Surrogate-model predictions for possibly hypothetical materials (not simulated directly):

[ML-r2SCAN+rVV10] amorphous HfAlON (23.8 at.% Hf, 14 at.% Al, 49.8 at.% O and 12.5 at.% N) (remark: a learned potential made the glass): formation energy = -3.12 eV per atom
[ML-r2SCAN+rVV10] amorphous Si64Cr19Al17 oxynitride with 76% N (remark: a learned potential made the glass): formation energy = -1.44 eV per atom
[ML-r2SCAN+rVV10] amorphous HfZrSiON (20 at.% Hf, 15.4 at.% Zr, 3.1 at.% Si, 30.8 at.% O and 30.8 at.% N) (remark: a learned potential made the glass): formation energy = -2.61 eV per atom
[ML-r2SCAN+rVV10] amorphous Ti49Zn27W18Sn6 oxide (remark: a learned potential made the glass): formation energy = -2.62 eV per atom
[ML-r2SCAN+rVV10] amorphous SiAlON (30 at.% Si, 9.5 at.% Al, 33.3 at.% O and 27.2 at.% N) (remark: a learned potential made the glass): formation energy = -2.07 eV per atom
[ML-r2SCAN+rVV10] amorphous Nb55Si35La10 oxide (remark: a learned potential made the glass): formation energy = -2.98 eV per atom
[ML-r2SCAN+rVV10] amorphous Se-Ga-As (29 at.% Ga and 26 at.% As, balance Se) (remark: a learned potential made the glass): formation energy = -0.37 eV per atom
[ML-r2SCAN+rVV10] amorphous Sb-Se-S (35 at.% Se and 20 at.% S, balance Sb) (remark: a learned potential made the glass): formation energy = -0.17 eV per atom
[ML-r2SCAN+rVV10] amorphous tellurium silicon aluminum oxide (Te0.62Si0.27Al0.11O1.945) (remark: a learned potential made the glass): formation energy = -1.78 eV per atom
[ML-r2SCAN+rVV10] amorphous tungsten tantalum oxide (W0.73Ta0.27O2.865) (remark: a learned potential made the glass): formation energy = -2.41 eV per atom
[ML-r2SCAN+rVV10] a-Hf0.58B0.3Sr0.12O1.26N0.31 (remark: a learned potential made the glass): formation energy = -2.97 eV per atom
[ML-r2SCAN+rVV10] amorphous Al43In34Ga23 oxide (remark: a learned potential made the glass): formation energy = -2.43 eV per atom